formula; space group; method; ε_s
V24Al7BO72; P-1; ML-r2SCAN+U and HSE06; 10.8
NaFr2F4; Cmce; ML-r2SCAN and HSE06; 8.5
SnSm2Sr3O8; I4cm; ML-r2SCANh; 26.0
Li2SiO3; Cmc2_1; ML-r2SCAN; 5.92